About these data: all values are estimated by a machine-learned model of the named method and are neither calculated nor measured. Some random noise has been added.

Checked the ML-predicted r²SCAN segregation energy (minimum dopant energy over interface sites minus its energy within the semiconductor) for an extra Ta atom between lattice sites at an interface site in the CaGe (CrB type)/Si(001) stack (remark: an idealized interface) and got about -1.0 eV.
ML-predicted r²SCAN | one C atom in place of a host Si atom at the buried interface of PtGe-covered Si(001) (remark: an idealized interface) | segregation energy (final minus initial energy as the dopant leaves the semiconductor interior for the best interface site) | -1.1 eV
The ML-predicted r²SCAN number for the dopant segregation energy (positive if the dopant prefers the semiconductor interior to every interface site) of the Nb_i defect at the interface between Pt2Si (ThH2 type) and Si(111) (remark: an idealized interface) is -2.3 eV.
We consider the As_Si substitutional defect at the interface of Pb (fcc) on Si(110) (remark: an idealized interface), for which the ML-predicted r²SCAN solute segregation energy (energy with the dopant at its preferred interface site less that with it in the semiconductor) is -1.15 eV.
The ML-predicted r²SCAN prediction for the dopant segregation energy (best interface site relative to the semiconductor interior, negative if the interface is preferred) of a single Zn atom replacing Si at the ScSi (CrB type)/SiGe(110) interface (remark: an idealized interface) is -0.6 eV.
For an extra Hf atom between lattice sites at the Si(111) face beneath a layer of Yb (fcc) (remark: an idealized interface), the interface segregation energy (referenced to the dopant inside the semiconductor, negative if the best interface site attracts it) expected from ML-predicted r²SCAN is -2.10 eV.
For the Cr_i defect at the plane of contact between Sn (white tin) and Ge(001) (remark: an idealized interface), ML-predicted r²SCAN gives the dopant segregation energy as about -2.4 eV.
ML-predicted r²SCAN | the Be_Si substitutional defect where CuS2 meets Si(110) (remark: an idealized interface) | bulk-to-interface transfer energy (dopant energy at the best interface site minus that in the semiconductor) | -0.75 eV
This section concerns the B-on-Si substitution sitting between the NbNi3 (relaxed from COD 1522733) film and the Si(111) surface (remark: an idealized interface), whose dopant segregation energy in ML-predicted r²SCAN is about -0.25 eV.
In this work, the segregation energy for Al at an interstitial site at an interface site in the a-Ti0.8Zr0.2O2/Ge(001) stack (remark: an idealized interface; a learned potential made the glass) at the ML-predicted r²SCAN level is -5.6 eV.
